Calculated results with some random noise added

Within approximate HSE06, Be occupying one Ga site immediately neighbouring a vacant As site in zinc-blende GaAs is found to have a CBM-referenced depth of ε(+2/0) of 0.77 eV. Within approximate HSE06, the Si_Hf-Ti_Hf pair in monoclinic HfO2 is found to have a transition level below conduction band (-1/-2) of 1.09 eV.